## amorphous La90Si10 oxide
ML-r2SCAN meta-GGA results
remark: a learned potential made the glass
static dielectric constant: 25